Estimated by a model fitted to DFT

Q: What does surrogate HSE06 give for F on O's site next to Mn on Zr's site in monoclinic ZrO2 in P21/c?
A: The stabilization energy of the pair in F_O(+1) + Mn_Zr(+1) → F_O–Mn_Zr(+2) is -0.11 eV.

Task: estimate the estimated HSE06 result for Ga on B's site next to O on N's site in BN in F-43m.
Answer: binding energy for E_F pinned at the conduction band's bottom 2.21 eV